{"compound": "Zn3Pd on amorphous HfO2", "method": "ML-r²SCAN", "remark": "a learned potential made the glass", "unrelaxed work of adhesion [J/m2]": 0.98}
{"compound": "Ba2YAlS5", "space_group": "Cmc2_1", "method": "ML-r²SCAN and r²SCAN+rVV10", "ε(0)": 11.3}
{"compound": "HfNiAl", "space_group": "Cmcm", "system": "(001) surface plane", "method": "ML-r²SCAN", "surface energy per unit area [J/m2]": 2.22}
{"compound": "P-3m1 La2O2S(01-11) on P-4m2 AlInP2(112) [zincblende (110)]", "method": "ML-r²SCAN+rVV10", "remark": "this method failed a lab check", "work of interfacial separation [J/m2]": 0.94}
{"compound": "Tl(0001) on NaCl(001)", "method": "ML-r²SCAN+rVV10", "remark": "this method failed a lab check", "work of separation (WoS) [J/m2]": 0.26}
{"compound": "Ba2RhH4", "space_group": "I4/mmm", "method": "ML-G0W0 with spin-orbit coupling", "predicted band gap [eV]": 1.10}
{"compound": "LaCuOS(001) contacted by cubic TaN(100), lattice match 2", "method": "ML-r²SCAN+rVV10 with HSE06 band edges", "remark": "this method failed a lab check", "ΦBn [eV]": 1.22}
{"compound": "AlZr2Se2", "space_group": "I4/mmm", "method": "ML-HSE06", "predicted band gap [eV]": 0.00}